ML-r2SCAN with HSE06's shift predicts that amorphous Ba76Al24 oxide (remark: a learned potential made the glass; this method failed a lab check) has a predicted Tauc band gap of 4.05 eV.